Q: What does ML-r2SCAN+rVV10 with HSE06 band edges give for the cubic SrTiO₃(100)/cubic CoAl₂O₄(110) heterojunction?
A: The valence band offset (SrTiO₃ relative to CoAl₂O₄) is -0.48 eV.

Task: estimate the ML-DFT-r2SCAN result for monoclinic PtCuTe₄ (P2/m, #10).
Answer: modulus of elasticity in shear 25.2 GPa

Q: What does ML-r2SCAN with HSE06 band edges give for a native oxygen interstitial (Oᵢ) in orthorhombic BiSr₃O₃Cl₃ (Pnma, #62) (remark: further charges may be stable)?
A: The (0/+) thermodynamic transition level above the valence band edge is 0.87 eV.

Task: estimate the ML-DFT-PBEsol result for CdScS2 (R-3m).
Answer: K_0 70 GPa

Task: estimate the ML-r2SCAN with HSE06 band edges result for PtBi2 on AlGaN2(000-1) (remark: this method failed a lab check).
Answer: Schottky barrier Φ_n 2.81 eV

Task: estimate the ML-DFT-r2SCAN result for orthorhombic Cu₄La₃ (Immm, #71).
Answer: K_0 55 GPa

Task: estimate the ML-DFT-r2SCAN result for the indium–carbon anti-site defect pair in trigonal In₄C (P3̄, #147) (charge: 0).
Answer: formation energy of a pair of neighbouring anti-site defects 2.69 eV

Q: What does ML-r2SCAN+rVV10 with HSE06 band edges give for phosphorus on the potassium site (P_K) in monoclinic K₂CsBP₂ (C2/c, #15) (remark: further charges may be stable)?
A: The (-/0) thermodynamic transition level above the valence band edge is 1.86 eV.

Task: estimate the ML-r2SCAN+D3 result for a-Sb₁₄Ge₁₃As₅Se₆₈ (remark: a learned potential made the glass).
Answer: ΔE_form -0.14 eV per atom

Task: estimate the ML-r2SCAN0 result for tetragonal NbIn₂O₅ (P4₃2₁2, #96).
Answer: static dielectric constant ε_0 23.7

Task: estimate the ML-DFT-r2SCAN result for a-Ge₂₀Sn₁₃Se₆₇ (remark: a learned potential made the glass).
Answer: static dielectric constant ε_0 10.9

Q: What does ML-r2SCAN+rVV10 give for a-Si₀.₇₈Al₀.₁₅Ba₀.₀₇O₀.₄₂₈N₀.₉₅₂ (remark: a learned potential made the glass)?
A: The Young's modulus is 171 GPa.

Q: What does ML-DFT-r2SCAN give for the (0001) surface of Ba2Cd5Co16Re2Au (P3m1)?
A: The work function φ is 2.56 eV.

Q: What does ML-DFT-r2SCAN give for a neutral Te vacancy in TeSb (P6/mmm) (Te-rich)?
A: The formation enthalpy is 0.73 eV.

Q: What does ML-DFT-r2SCAN give for the (101) surface of Y4Mg3Ga (P4/mmm)?
A: The E_surf is 1.16 J m-2.

Q: What does ML-DFT-r2SCAN give for RhCl3F13 (Fdd2)?
A: The electron band mass is 22.2 m0.

Q: What does ML-DFT-r2SCAN give for tetragonal TiSrO₃ (P4mm, #99) (temperature: 300)?
A: The r2SCAN-BTE orientationally averaged lattice thermal conductivity at 300 K in the isotopically pure limit is 7.3 W/m·K.

Q: What does ML-HSE06+SOC give for the interface of Ge with In₀.₀₆₂₅Al₀.₃₁₂₅Ga₀.₆₂₅As, strained to GaAs (001) (remark: this method failed a lab check)?
A: The valence band offset (Ge relative to In₀.₀₆₂₅Al₀.₃₁₂₅Ga₀.₆₂₅As) is 0.73 eV.

Task: estimate the ML-DFT-r2SCAN result for a hexagonal PbCuGd(101̄0) slab (P6₃/mmc, #194).
Answer: work function φ 3.68 eV

Q: What does ML-r2SCAN with hybrid band edges give for amorphous Ta₀.₆Sc₀.₄O₂.₁ on a Si₃Ge substrate (remark: a learned potential made the glass; this method failed a lab check)?
A: The conduction band offset (Ta₀.₆Sc₀.₄O₂.₁ relative to Si₃Ge) is 1.16 eV.

Task: estimate the ML-DFT-r2SCAN result for tetragonal Al₂Cu₂Sr (I4/mmm, #139).
Answer: formation energy per atom -0.22 eV per atom

Task: estimate the ML-DFT-r2SCAN result for a triclinic Ga₅Zn₄KSe₆S₆(1 0 1) slab (P1, #1).
Answer: E_surf 0.45 J m-2

Q: What does ML-r2SCANh give for monoclinic RuNa₃KO₅ (C2/m, #12)?
A: The formation energy per atom is -1.48 eV per atom.

Q: What does ML-r2SCAN+U give for triclinic CrAlLi₂O₄ (P1̄, #2)?
A: The formation energy per atom is -2.72 eV per atom.

Q: What does ML-r2SCAN with HSE06's shift give for amorphous Ti68Lu19Si13 oxide (remark: a learned potential made the glass; this method failed a lab check)?
A: The estimated optical band gap (Tauc) is 4.20 eV.

Q: What does ML-r2SCAN+rVV10 give for amorphous Si62B30Al8 oxide (remark: a learned potential made the glass)?
A: The gravimetric density is 2.12 g/cm3.

Q: What does ML-DFT-r2SCAN give for tetragonal Zn₃NdAs (I4mm, #107)?
A: The K_0 is 83 GPa.

Task: estimate the ML-r2SCAN with hybrid band edges result for amorphous Lu₀.₉Al₀.₁O₁.₅ on a GaN substrate (remark: a learned potential made the glass; this method failed a lab check).
Answer: conduction band offset (Lu₀.₉Al₀.₁O₁.₅ relative to GaN) 1.44 eV

Q: What does ML-DFT-r2SCAN give for amorphous Si67Au22Ba11 oxide (remark: a learned potential made the glass)?
A: The static dielectric constant ε_0 is 6.66.

Task: estimate the ML-r2SCAN+rVV10 result for monoclinic As₂S₃O₁₂ (P2₁/c, #14).
Answer: modulus of elasticity in shear 12.4 GPa

Task: estimate the ML-r2SCAN+rVV10 with HSE06 band edges result for a carbon-on-antimony substitution (C_Sb) in α-Mg₃Sb₂ (remark: further charges may be stable).
Answer: (-/0) thermodynamic transition level above the valence band edge 0.00 eV

Q: What does ML-DFT-r2SCAN give for hexagonal NbKSi₃O₉ (P6̄c2, #188)?
A: The effective mass (holes) is 2.82 m0.